Learned estimates of DFT results for known or invented materials (not simulated directly)

Calculations on the (010) surface of Ni3Se4O10Br2 [Cmcm] (from the bulk band edges) with ML-hybrid DFT (HSE06) yield an ionization potential of 7.4 eV.
With ML-DFT (r2SCAN), we obtain for Al₆Ni₆Sc [Immm, #71] a plasma frequency of 3.5 eV.
Calculations on Al–Mg–Si–O glass (18.4 at.% Al, 16.3 at.% Mg, 7.1 at.% Si and 58.2 at.% O) with an ML model of a learned potential yield a density of 2.8 g/cm³.
With ML-DFT (r2SCAN), we obtain for C₄Na [Immm, #71] a shear modulus of 54 GPa.